Neural-network predictions for possibly hypothetical materials (not simulated directly).

ML-RPBE run on Ho2Ni12Si7(11-21) surface (space group P-6) finished: H adsorption energy (RPBE) = -0.7 eV